# Approximate values from a learned model for known or invented materials (not first-principles results)

Q: What does ML-r2SCAN+rVV10 give for Fr5RbBr6 (space group C2/m, No. 12)?
A: The hole effective mass is 4.1 m_0.

Q: What does ML-r²SCAN give for BaGd2TiN4 (space group Cmcm, No. 63)?
A: The hole effective mass is 1.39 m_0.

Task: estimate the ML-r²SCAN result for Cs2Pd(PaO4)2 (space group P-1).
Answer: hole effective mass 3.9 m_0

Q: What does ML-r2SCAN+rVV10 give for Na3LaNd2Te6 (space group C2/m, No. 12)?
A: The hole effective mass is 0.68 m_0.

Q: What does ML-r²SCAN give for Zn2H21C16SO12 (space group P-1, No. 2)?
A: The hole effective mass is 9.7 m_0.

Task: estimate the ML-r2SCAN+rVV10 result for KSeH (space group R3m, No. 160).
Answer: hole effective mass 1.35 m_0

Task: estimate the ML-r2SCAN+U result for Cl2Mn3(HPO3)4 (space group R-3m, No. 166).
Answer: hole effective mass 14.0 m_0

Task: estimate the ML-r²SCAN result for Li6Ac2HfO9 (space group C2).
Answer: hole effective mass 2.57 m_0